ML-r²SCAN predicts that La3YSn4O14 (#2) (temperature: 300) has an isotopically pure average lattice thermal conductivity at room temperature (r2SCAN, BTE) of 3.9 W m-1 K-1. ML-r²SCAN+rVV10 with HSE06 band edges gives I41md NbAs(001) on I-42d SiO2(101) (remark: this method failed a lab check) a barrier height ΦBn of 2.83 eV.